# Learned estimates of DFT results for materials that may not exist

formula & symmetry & theory & ionic permittivity \\
\hline
NiPtO3 & R-3 & ML-r2SCAN+U and HSE06 & 3.3 \\